Machine-learning estimates for possibly hypothetical materials

Task: estimate the ML-PBEsol + SOC result for tetragonal Ta5Ge3 [I4/mcm].
Answer: phonon-limited resistivity at 300 K 55 μΩ cm

Task: estimate the ML-r²SCAN result for Co3NiP4 [Pm].
Answer: phonon-limited resistivity at 300 K 33.6 μΩ cm

Q: What does ML-r²SCAN give for tetragonal SnRh2Ge2 [I4/mmm]?
A: The phonon-limited resistivity at 300 K is 25.8 μΩ cm.

Task: estimate the ML-r²SCAN result for monoclinic CoIrAs4 [P2/m].
Answer: phonon-limited resistivity at 300 K 32.5 μΩ cm